# ML estimates for possibly hypothetical materials (not calculations)

ML-r2SCAN+rVV10 gives Ba4BiOPu [Cmcm] an interband ε2 (1.5 eV) of 9.5.

ML-r2SCAN meta-GGA gives Fe4IrPt [#38] an interband ε2 (1.5 eV) of 27.3.

ML-r2SCAN meta-GGA predicts that La2Ni3Sn3 [#47] has an interband ε2 (1.5 eV) of 21.2.

ML-r2SCAN meta-GGA gives La2Zn [#123] an interband ε2 (1.5 eV) of 30.2.